Output of a DFT surrogate for materials that may not exist (not calculations)

CuPtHfSc (space group F-43m) | ML-r²SCAN | ΔHf: -0.7 eV atom⁻¹
Pb3Sc5 (10-12) (space group P6_3/mcm) | ML-r²SCAN | workfunction: 3.9 eV
AlSb/Ge1−xSnx (x = 0.03125) interface, strained to InP (001) | ML-HSE06 + spin-orbit coupling (remark: this method failed a lab check) | band offset CBM(second layer) − CBM(first layer): -0.6 eV
KTa3W4SnSb2 (space group C2/m) | ML-r2SCAN+rVV10 | bulk elastic modulus: 74 GPa
a-SiO2/a-HfO2 (oxide layer: 75% Nb + 25% La) | ML-r²SCAN (remark: a learned potential made the glass; this method failed a lab check; the HfO2 is largely crystalline) | ΔVT: -0.28 V
ZnS1−xSex (x = 0.8125)/InxGa1−xP (x = 0.3125) interface, strained to GaAs (001) | ML-HSE06 + spin-orbit coupling (remark: this method failed a lab check) | band offset VBM(first layer) − VBM(second layer): -0.5 eV
Ag3Tl3H4F2 (space group P2/c), point defect V_{F} | ML-DD-RSH-CAM (remark: further charges may be stable) | transition level ε(+/0) measured from the VBM: 2.0 eV
Fd-3m SrPd2(110) on a P6_3mc CdSe(11-20) substrate | ML-r2SCAN+rVV10 (remark: this method failed a lab check) | work of separation: 1.5 J m⁻²
lithium disulfide (Li2S2) (space group P6_3/mmc) | ML-r²SCAN | electronic contribution to the dielectric constant from r2SCAN: 4.7
Al9Rh3Sc2 (1 1 0) (space group C2/c) | ML-r²SCAN | specific surface energy: 1.8 J m⁻²
Cu(001) on Sb2O3(100) (valentinite structure) | ML-r2SCAN+rVV10 with HSE06 band edges | Ec − EF at the interface: 1.1 eV
Si/CdxMg1−xS (x = 0.3125) interface, strained to AlP0.625Sb0.375 (001) | ML-HSE06 + spin-orbit coupling (remark: this method failed a lab check) | band offset VBM(first layer) − VBM(second layer): 2.0 eV
ZnGa2SiAs4 (space group I-4), Si on Zn's site | ML-DD-RSH-CAM (remark: further charges may be stable) | transition level ε(+/0) measured from the VBM: 1.4 eV
GaAs1−xPx (x = 0.875)/InSb interface, strained to GaAs (001) | ML-HSE06 + spin-orbit coupling (remark: this method failed a lab check) | band offset CBM(second layer) − CBM(first layer): -0.4 eV
Mo3Cl4O6F2 (space group R3c) | ML-r²SCAN | predicted band-gap energy: 2.7 eV
Rh10Tc2Co5Ga (space group R-3m) | ML-r²SCAN | predicted band-gap energy: 0.0 eV
BaFeTeO6 (space group P21) | ML-r2SCAN+U | mh: 6 m_0
RhBr (space group Cmcm) | ML-r2SCAN+D4 | predicted band-gap energy: 0.0 eV
Al8Mn31IrLa4Ca4 (space group Pmmm) | ML-r²SCAN | predicted band-gap energy: 0.0 eV
Im-3m Li(100) on a P-3m1 Sm2O2S(01-11) substrate | ML-r2SCAN+rVV10 (remark: this method failed a lab check) | work of separation: 0.8 J m⁻²
82.5HfO2·11.6MgO·5.8La2O3 glass | ML-r2SCAN+rVV10 (remark: a learned potential made the glass) | formation energy per atom: -3.7 eV atom⁻¹
AlCdSiAs3 (space group Cm), point defect V_{As} | ML-HSE (remark: further charges may be stable) | acceptor ionization energy (0/−): 0.5 eV
CuP10 (space group P-1), point defect S_{P} | ML-HSE (remark: further charges may be stable) | transition level ε(+/0) measured from the VBM: 1.3 eV
Ta2Ca3O8 (space group C2/c) | ML-r²SCAN | effective mass of electrons: 5 m_0